ML estimates for known or invented materials (not calculations).

| Crystal | Theory | Remark | Static dielectric constant |
|---|---|---|---|
| amorphous Al63Si27Hf10 oxide | ML-r2SCAN | a learned potential made the glass | 8.0 |
| amorphous tantalum boron tungsten oxide (B/(Ta+B+W) = 0.3, W/(Ta+B+W) = 0.1) | ML-r2SCAN | a learned potential made the glass | 13.3 |
| amorphous S-Ge-In-Te (38 at.% Ge, 10 at.% In and 8 at.% Te, balance S) | ML-r2SCAN | a learned potential made the glass | 21.2 |
| amorphous SiBON (31.3 at.% Si, 3.9 at.% B, 57.7 at.% O and 7.1 at.% N) | ML-r2SCAN | a learned potential made the glass | 4.08 |
| a-Zr$_{0.8}$Y$_{0.15}$Al$_{0.05}$O$_{x}$N$_{y}$ (N/(N+O) = 0.33) | ML-r2SCAN | a learned potential made the glass | 25.7 |
| amorphous S-Se-Al (33 at.% Se and 30 at.% Al, balance S) | ML-r2SCAN | a learned potential made the glass | 8.5 |
| amorphous silicon strontium phosphorus oxide (Sr/(Si+Sr+P) = 0.26, P/(Si+Sr+P) = 0.08) | ML-r2SCAN | a learned potential made the glass | 6.41 |
| amorphous SiHfZrBON (24.9 at.% Si, 4.3 at.% Hf, 4 at.% Zr, 2.9 at.% B, 49.8 at.% O and 14 at.% N) | ML-r2SCAN | a learned potential made the glass | 7.23 |